Approximate values from a learned model for real and hypothetical materials (not first-principles results)

Crystal	Symmetry	Functional	Remark	Predicted minimum direct energy gap [eV]
Sm3ReO8	P21/c	ML-DFT-r2SCAN	4f levels left out	2.10
La2Co3Se4	P6222, hexagonal	ML-DFT-HSE06	-	1.32
HoBi2O4Cl	P4/mmm, tetragonal	ML-DFT-r2SCAN	4f levels left out	2.23
AuPuP2O8	C2/m, monoclinic	ML-DFT-HSE06	-	1.77
La2GeSe5	Cm, monoclinic	ML-r²SCAN+rVV10	-	1.17
Na14Mn2SiN2O16	Fdd2, orthorhombic	ML-DFT-HSE06	-	2.74
SnPbS2	P21/c	ML-DFT-HSE06	-	1.64
Cs4Re2O9	P4/n, tetragonal	ML-DFT-r2SCAN	-	3.72
Na2PbBr2Cl2	P21, monoclinic	ML-DFT-HSE06	-	4.32
TlSr2PrCu2O7	P4/mmm, tetragonal	ML-DFT-r2SCAN	4f levels left out	0.82
Sr2Pd3O8	C2/m, monoclinic	ML-r²SCAN+U	-	1.41
Fe6CuAg3Pd2F24	I-4m2, tetragonal	ML-DFT-HSE06	-	1.10
RbBaBi2CuFe3O10	Pmm2	ML-DFT-r2SCAN	-	1.22
CeTiO3I	C2/m	ML-DFT-HSE06	-	2.51
K3RbNa4Te3WO16	P-1, triclinic	ML-DFT-HSE06	-	4.37
HgBe5I12	P1, triclinic	ML-DFT-r2SCAN	-	2.83
NiRh2F12	P-1, triclinic	ML-DFT-HSE06	-	1.64
CHN5Se2	P21, monoclinic	ML-r²SCAN+rVV10	-	2.34
Cs2KRhCl6	Fm-3m	ML-DFT-HSE06	-	3.55
Na2CuNiAg2F8	C2/c, monoclinic	ML-GW (G0W0@r²SCAN)	-	3.57
NaInW2O8	I-4, tetragonal	ML-DFT-HSE06	-	4.96
Ba2ScTl3Te6As6S15	C2/m, monoclinic	ML-r²SCAN+rVV10	-	1.42
Si2ON2	F-43m, cubic	ML-GW (G0W0@r²SCAN)	-	7.98
K4V2O7	P312, trigonal	ML-DFT-r2SCAN	-	3.84
ordered Mg0.4Cd0.6S	I-4m2, tetragonal	ML-r²SCANh	-	2.98
PbFe3(AsO4)(SO4)(OH)6	R3m, rhombohedral	ML-DFT-HSE06	-	3.69
ZrSeO5	P4/n, tetragonal	ML-r²SCAN+U+rVV10	-	3.92
Sc2Te2Se2O13	P-1	ML-DFT-r2SCAN	-	4.11
Cu2ZnCa3O8	P4332, cubic	ML-r²SCAN+U	-	0.51
Lu2WO6	P21, monoclinic	ML-DFT-r2SCAN	-	3.64
Cs3Pr(AsO4)2	P-3m1, trigonal	ML-DFT-r2SCAN	4f levels left out	4.81